Compound & Method & Remark & Work of separation [J/m²] \\
\hline
Pt₆Si₅(001)/AlB2-type YSi₂(112̄0) stack & ML-r2SCAN+rVV10 & this method failed a lab check & 2.5 \\
Pm-3m CuAu3(110) on F-43m ZrCoBi(110) & ML-r2SCAN+rVV10 & this method failed a lab check & 2.7 \\
I41md NbAs(001) on Pnma Ca2Sn(100) & ML-r2SCAN+rVV10 & this method failed a lab check & 1.9 \\
P6/mmm MgB2(10-11) on Fm-3m NaI(100) & ML-r2SCAN+rVV10 & this method failed a lab check & 0.4 \\
Rb₂PtC₂(101̄0)/SrTiO₃(100) stack & ML-r2SCAN+rVV10 & this method failed a lab check & 0.7 \\
MgGeP₂(100)/SrTiO₃(100) stack & ML-r2SCAN+rVV10 & this method failed a lab check & 1.2 \\
C2/m TiO(001) on Cmmm Nb5B6(010) & ML-r2SCAN+rVV10 & this method failed a lab check & 3.5 \\
TiSi₂(010) (Cmcm)/Cd(101̄1) stack & ML-r2SCAN+rVV10 & this method failed a lab check & 1.9 \\
I41/amd YSi2(001) on Pnma MgB4(001) & ML-r2SCAN+rVV10 & this method failed a lab check & 2.4 \\
SiGe(110)/RuTe₂(110) stack & ML-r2SCAN+rVV10 & this method failed a lab check & 1.8 \\
bcc W(110)/Ag₂BaSnS₄(010) stack & ML-r2SCAN+rVV10 & this method failed a lab check & 2.3 \\
P-3m1 Ti2O(01-11) on P63/mmc Ru(0001) & ML-r2SCAN+rVV10 & this method failed a lab check & 4.4 \\